# Learned estimates of DFT results for materials that may not exist

| Formula | Functional | Result |
|---|---|---|
| tetragonal KrF$_{2}$(101) on α-CdP$_{2}$(100) | ML-r2SCAN+rVV10 with HSE06 band edges | conduction-band edge of KrF$_{2}$ above that of CdP$_{2}$ -0.2 eV |
| orthorhombic Sr$_{2}$Ta$_{2}$O$_{7}$(010) on zircon-type CaCrO$_{4}$(101) | ML-r2SCAN+rVV10 with HSE06 band edges | conduction-band edge of Sr$_{2}$Ta$_{2}$O$_{7}$ above that of CaCrO$_{4}$ 1.0 eV |
| palmierite-type Ba$_{3}$P$_{2}$O$_{8}$(0001) on tetragonal BaTiO$_{3}$(110), fit 3 | ML-r2SCAN+rVV10 with HSE06 band edges | conduction-band edge of Ba$_{3}$P$_{2}$O$_{8}$ above that of BaTiO$_{3}$ 4.3 eV |
| rhombohedral NaHF$_{2}$(11$\bar{2}$0) on tetragonal BaSe$_{3}$(100) | ML-r2SCAN+rVV10 with HSE06 band edges | conduction-band edge of NaHF$_{2}$ above that of BaSe$_{3}$ 3.0 eV |
| P63mc CuI(11-20) on I41/a NbO2(101) | ML-r2SCAN+rVV10 with HSE06 band edges | conduction-band edge of CuI above that of NbO$_{2}$ 0.9 eV |
| orthorhombic InGaN$_{2}$(100) [wurtzite (11-20)] on tetragonal Ba$_{2}$CaWO$_{6}$(112) | ML-r2SCAN+rVV10 with HSE06 band edges | conduction-band edge of InGaN$_{2}$ above that of Ba$_{2}$CaWO$_{6}$ -0.6 eV |
| cubic BaO(100) on trigonal AgScSe$_{2}$(10$\bar{1}$2) | ML-r2SCAN+rVV10 with HSE06 band edges | conduction-band edge of BaO above that of AgScSe$_{2}$ 0.7 eV |
| cubic SrF$_{2}$(111) on Nb$_{3}$N$_{5}$(001) [Cmcm] | ML-r2SCAN+rVV10 with HSE06 band edges | conduction-band edge of SrF$_{2}$ above that of Nb$_{3}$N$_{5}$ 2.4 eV |
| trigonal Cs$_{2}$PtC$_{2}$(10$\bar{1}$0) on orthorhombic La$_{3}$TaO$_{7}$(001), fit 2 | ML-r2SCAN+rVV10 with HSE06 band edges | conduction-band edge of Cs$_{2}$PtC$_{2}$ above that of La$_{3}$TaO$_{7}$ -0.8 eV |
| half-Heusler YNiSb(100) on cubic HfO$_{2}$(111), fit 2 | ML-r2SCAN+rVV10 with HSE06 band edges | conduction-band edge of YNiSb above that of HfO$_{2}$ -0.9 eV |
| F-43m ZnSe(110) on P63/mmc LiO(10-12) | ML-r2SCAN+rVV10 with HSE06 band edges | conduction-band edge of ZnSe above that of LiO -1.0 eV |
| rhombohedral YOF(0001) on orthorhombic CsPbBr$_{3}$(010) | ML-r2SCAN+rVV10 with HSE06 band edges | conduction-band edge of YOF above that of CsPbBr$_{3}$ 2.9 eV |